# Estimates from a network trained on simulations for real and hypothetical materials (not first-principles results)

Within ML-HSE06, the (01-12) surface of CaBi2HfO6 (R3) (from the bulk band edges) is found to have a valence band maximum below the vacuum level of 5.85 eV. Within ML-HSE06, a (010)-oriented surface of Fe3Mg2O8 (P-1, No. 2) (from the bulk band edges) is found to have a valence band maximum below the vacuum level of 7.32 eV. Within ML-r²SCAN, a (110)-oriented surface of GeO2 (germanium dioxide) (P42/mnm, No. 136) (from the bulk band edges) is found to have a valence band maximum below the vacuum level of 8.53 eV. Within ML-r²SCAN+U, the (10-1) surface of La2ZnO3F2 (P1) (from the bulk band edges) is found to have a valence band maximum below the vacuum level of 5.03 eV. Within ML-HSE06, a (100)-oriented surface of Mo8O32SiZr3 (C2, No. 5) (from the bulk band edges) is found to have a valence band maximum below the vacuum level of 9.40 eV. A (10-1)-oriented surface of TmBO3 (thulium borate) (P21/m, No. 11) (from the bulk band edges) was studied in ML-HSE06 (remark: 4f levels left out), where its valence band maximum below the vacuum level equals 7.61 eV. Within ML-HSE06, a (021)-oriented surface of BaN2V (Cmce, No. 64) (from the bulk band edges) is found to have a valence band maximum below the vacuum level of 2.52 eV. A (001)-oriented surface of Hf2O7Sr3 (I4/mmm, No. 139) (from the bulk band edges) was studied in ML-r²SCAN, where its valence band maximum below the vacuum level equals 4.52 eV. The (10-10) surface of CrN2 (P63/mmc) (from the bulk band edges) was studied in ML-r²SCAN, where its valence band maximum below the vacuum level equals 4.21 eV. Within ML-HSE06, a (312)-oriented surface of Ba6S3Se2Te (C2/m, No. 12) (from the bulk band edges) is found to have a valence band maximum below the vacuum level of 4.72 eV. The (110) surface of SnSiS3 (P21/c) (from the bulk band edges) was studied in ML-r²SCAN+rVV10, where its valence band maximum below the vacuum level equals 5.68 eV. The (010) surface of C5H5N3O (P21/c) (from the bulk band edges) was studied in ML-r²SCAN, where its valence band maximum below the vacuum level equals 5.74 eV. A (10-10)-oriented surface of La3O14SbTi2Zn3 (P321, No. 150) (from the bulk band edges) was studied in ML-HSE06, where its valence band maximum below the vacuum level equals 7.33 eV. Within ML-r²SCAN+rVV10, a (33-1)-oriented surface of AlAs3In2 (Cc, No. 9) (from the bulk band edges) is found to have a valence band maximum below the vacuum level of 5.24 eV. Within ML-r²SCAN, a (111)-oriented surface of In2O7Pt2 (Fd-3m, No. 227) (from the bulk band edges) is found to have a valence band maximum below the vacuum level of 6.57 eV. Within ML-HSE06, the (101) surface of CaGeCl4 (Ima2) (from the bulk band edges) is found to have a valence band maximum below the vacuum level of 6.96 eV. A (100)-oriented surface of Cu3Ge14Mn3Mo2O38 (Pnma, No. 62) (from the bulk band edges) was studied in ML-HSE06, where its valence band maximum below the vacuum level equals 6.58 eV. Within ML-r²SCAN+rVV10, a (011)-oriented surface of O9Sb8Se3 (P-1, No. 2) (from the bulk band edges) is found to have a valence band maximum below the vacuum level of 5.39 eV. Within ML-r²SCAN, a (100)-oriented surface of LaNbO4 (lanthanum niobate) (P21/c, No. 14) (from the bulk band edges) is found to have a valence band maximum below the vacuum level of 6.39 eV. Within ML-HSE06, the (110) surface of InP (F-43m) (from the bulk band edges) is found to have a valence band maximum below the vacuum level of 5.57 eV. Within ML-r²SCAN+rVV10, a (101)-oriented surface of BaP4Se2 (Pnma, No. 62) (from the bulk band edges) is found to have a valence band maximum below the vacuum level of 5.01 eV. Within ML-HSE06, a (111)-oriented surface of Ca2N3Nb (Cmce, No. 64) (from the bulk band edges) is found to have a valence band maximum below the vacuum level of 3.57 eV. Within ML-r²SCAN, a (110)-oriented surface of zircon-type holmium orthovanadate (from the bulk band edges) (remark: 4f levels left out) is found to have a valence band maximum below the vacuum level of 8.25 eV. A (201)-oriented surface of Mg2Se4Si (Pnma, No. 62) (from the bulk band edges) was studied in ML-HSE06, where its valence band maximum below the vacuum level equals 6.56 eV. Within ML-HSE06, a (11-20)-oriented surface of BaCa3GaO7Sc (P63mc, No. 186) (from the bulk band edges) is found to have a valence band maximum below the vacuum level of 5.08 eV. Within ML-HSE06, a (100)-oriented surface of Al4GeO4 (Pa-3, No. 205) (from the bulk band edges) is found to have a valence band maximum below the vacuum level of 6.56 eV. Within ML-HSE06, a (11-20)-oriented surface of Cl6Eu4O (P63mc, No. 186) (from the bulk band edges) is found to have a valence band maximum below the vacuum level of 4.40 eV. A (010)-oriented surface of N4Sr3W (Pmn21, No. 31) (from the bulk band edges) was studied in ML-r²SCAN+rVV10, where its valence band maximum below the vacuum level equals 2.61 eV. A (112)-oriented surface of GeO5Sr3 (I4/mcm, No. 140) (from the bulk band edges) was studied in ML-HSE06, where its valence band maximum below the vacuum level equals 3.31 eV. A (010)-oriented surface of NiO8P2SrZn (P-1, No. 2) (from the bulk band edges) was studied in ML-HSE06, where its valence band maximum below the vacuum level equals 7.99 eV. A (110)-oriented surface of InSe3Tl3 (P-1, No. 2) (from the bulk band edges) was studied in ML-r²SCAN+rVV10, where its valence band maximum below the vacuum level equals 4.68 eV. A (100)-oriented surface of Ag6MnO16P4Ru (P-1, No. 2) (from the bulk band edges) was studied in ML-r²SCAN+U, where its valence band maximum below the vacuum level equals 5.51 eV.